Machine-learning estimates, not calculations

crystal  theory  work of separation W_sep [J/m^2]
Cm AlGa3N4(010) [wurtzite (11-20)] on I41/a SrMoO4(001)  ML-predicted r2SCAN+rVV10  1.54
rhombohedral barium titanate (11-20)/tetragonal Ga2AsP(100) [zincblende (110)] interface  ML-predicted r2SCAN+rVV10  1.28